Compound  Space group  Case  Functional  Remark  Result
Na$_{2}$Mn$_{2}$O$_{3}$  P4$_{3}$2$_{1}$2  -  ML-r2SCAN+U  -  electron effective mass m* 0.44 m₀
Li2GeO3  P-3  -  ML-hybrid DFT (HSE06)  -  estimated E$_{gap}$ 5.72 eV
melt-quenched amorphous Ge$_{0.39}$Se$_{0.39}$Sb$_{0.22}$  -  -  ML-hybrid DFT (HSE06)  a learned potential made the glass  estimated band gap excluding tail states 1.47 eV
SrSc2InAgS6  P2/m  (001) surface  ML-DFT (r2SCAN)  -  ionization potential 5.14 eV
LaB$_{6}$(111)/Lu$_{2}$Ti$_{2}$O$_{7}$(100) Schottky contact  -  -  ML-r2SCAN+rVV10 with HSE06 band edges  this method failed a lab check  n-type Schottky barrier height 0.56 eV
BaAuS$_{2}$  Cmcm  -  ML-r2SCAN+rVV10  -  shear elastic modulus 18.6 GPa
Zr$_{2}$NI$_{2}$  P6$_{3}$/mmc  (0001) face  ML-DFT (r2SCAN)  -  work function 3.46 eV
MgCdSi$_{2}$P$_{4}$  I$\bar{4}$  Cl at an interstitial site  an ML model of the study of a defect (r2SCAN, against HSE06's band edges, with one trapped carrier's self-interaction removed)  further charges may be stable  defect formation energy at mid-gap under the most favorable growth conditions 3.44 eV
TiCaS$_{3}$  P2$_{1}$/m  -  ML-r2SCAN+rVV10  -  estimated E$_{gap}$ 0.94 eV
LaMgZn$_{11}$  C2/m  -  ML-DFT (r2SCAN)  -  E$_{form}$ -0.21 eV/atom
HoAs(100)/monoclinic HfO$_{2}$(111) Schottky contact  -  -  ML-r2SCAN+rVV10 with HSE06 band edges  this method failed a lab check; 4f levels left out  n-type Schottky barrier height 1.52 eV
GaAs0.9375P0.0625/AlAs0.8125P0.1875 on GaAs(001)  -  -  ML-HSE06 + SOC  this method failed a lab check  conduction band discontinuity ΔE$_{c}$ (positive if higher in AlAs$_{0.8125}$P$_{0.1875}$) -0.03 eV
Mg$_{7}$In$_{13}$  P4/mmm  (100) face  ML-DFT (r2SCAN)  -  surface energy σ 0.53 J m-2
Li$_{3}$In$_{6}$As$_{3}$S$_{8}$  I$\bar{4}$m2  (001) face  ML-RPBE  -  nitrogen adsorption energy calculated with the RPBE functional 1.90 eV
In0.125Al0.875As0.0625Sb0.9375/In0.125Al0.875Sb on GaSb(110)  -  -  ML-HSE06 + SOC  this method failed a lab check  conduction band discontinuity ΔE$_{c}$ (positive if higher in In$_{0.125}$Al$_{0.875}$Sb) -0.02 eV
TmRhO$_{3}$  R$\bar{3}$  -  ML-DFT (r2SCAN)  -  E$_{form}$ -2.38 eV/atom
amorphous Si95Fe5 oxynitride with 68% N  -  -  ML-r2SCAN+rVV10  a learned potential made the glass  mass per unit volume 2.98 g cm⁻³
C$_{5}$H$_{12}$CuN$_{2}$O$_{4}$  P$\bar{1}$  -  ML-r2SCAN+rVV10  -  shear elastic modulus 8.4 GPa
crystalline Au$_{3}$Ta on a-ZrO$_{2}$  -  -  ML-DFT (r2SCAN)  a learned potential made the glass  unrelaxed work of separation 2.29 J m-2
Mo5Au2Ge  P4/nmm  (001) surface  ML-DFT (r2SCAN)  -  work function 4.75 eV
BeS (beryllium sulfide)  P6$_{3}$mc  (11$\bar{2}$0) face  ML-r2SCAN+rVV10  -  ionization potential 6.79 eV
FeCo$_{2}$S$_{4}$  C2/m  -  ML-DFT (r2SCAN)  -  unscreened plasma frequency 1.27 eV
Ba$_{3}$Sr$_{3}$Bi$_{2}$N$_{2}$  P6$_{3}$/mmc  -  ML-r2SCAN and r2SCAN+rVV10  -  low-frequency dielectric constant 31.2
GaTlO$_{3}$  R32  -  ML-DFT (r2SCAN)  -  orientation-averaged linear expansion coefficient α(300 K) 9.0 10⁻⁶/K
Pt$_{2}$SbV$_{7}$F$_{24}$  R3m  (01$\bar{1}$5) face  ML-r2SCAN+rVV10  -  surface energy σ 0.67 J m-2
melt-quenched amorphous W$_{0.58}$B$_{0.37}$Ba$_{0.05}$O$_{2.34}$  -  -  ML-r2SCAN with HSE06's shift  a learned potential made the glass; this method failed a lab check  estimated Tauc optical gap 4.22 eV
junction between GaP and In$_{x}$Al$_{1-x}$P (x = 0.5625) grown on GaP(001)  -  -  ML-HSE06 + SOC  this method failed a lab check  conduction band discontinuity ΔE$_{c}$ (positive if higher in In$_{0.5625}$Al$_{0.4375}$P) -0.40 eV
RhPdZnIn  Pmmm  -  ML-DFT (r2SCAN)  -  unscreened plasma frequency 5.08 eV
PtCuBe2  Fm-3m  (111) surface  ML-RPBE  -  ΔE$_{ads}$(CH$_{3}$) at the RPBE level 0.60 eV
interface between LaGa$_{2}$ and F-terminated diamond(111)  -  -  ML-DFT (r2SCAN)  -  areal energy density of the interface -4.84 J m-2
HgBe$_{2}$Se$_{3}$  C222$_{1}$  (011) face, from the bulk band edges  ML-hybrid DFT (HSE06)  -  ionization potential 6.26 eV
LiNi2SbTe4  R3m  -  ML-r2SCAN+rVV10  -  estimated E$_{gap}$ 0.00 eV